Approximate values from a learned model for known or invented materials (not first-principles results):

1. amorphous W-Mg-O (cation ratio W:Mg = 82:18): ML-r2SCAN+rVV10 (remark: a learned potential made the glass) gravimetric density 5.35 g/cc
2. (0001) VMg4HfN4 surface [R3m]: an ML model of the study of adsorption in HSE06 (starting from r2SCAN's structures) adsorption energy E_ads of H2O calculated with the HSE06 hybrid functional -0.99 eV
3. amorphous B32.3Ge10.2O34.5N23: ML-r2SCAN+rVV10 (remark: a learned potential made the glass) ΔEf -1.62 eV/atom
4. I41/amd TaBO4(100) on P4/nmm Ba2OTe(001): ML-r2SCAN+rVV10 (remark: this method failed a lab check) work of separation per unit area 0.49 J/m^2
5. BaCu4S3(011) covered by BiOCl(001): ML-r2SCAN+rVV10 with HSE06 band edges VBO (BiOCl − BaCu4S3) -3.26 eV
6. Pm-3m TbZn(111) on Pca21 ZrO2(100): ML-r2SCAN+rVV10 with HSE06 band edges (remark: this method failed a lab check; 4f levels left out) n-type Schottky barrier height 0.90 eV
7. Ba6OSe2F6 [P-31m]: ML-DFT-HSE06 estimated Eg 3.92 eV
8. La2NiSi3 [Imm2]: ML-DFT-r2SCAN plasma energy 2.83 eV
9. Rb2Sc4O7 [P-31m]: ML-DFT-HSE06 enthalpy of formation -3.17 eV/atom
10. Mg3Os deposited on SiO2: ML-DFT-r2SCAN (remark: a learned potential made the glass) unrelaxed W_sep 1.24 J/m^2
11. Fm-3m ScB12(100) on I4/mmm Ba2PbO4(112): ML-r2SCAN+rVV10 (remark: this method failed a lab check) work of separation per unit area 3.28 J/m^2
12. yttrium (Y) [P63/mmc], dilute-limit Ga incorporation: ML-DFT-r2SCAN heat of solution ΔH_sol from the pure element -0.95 eV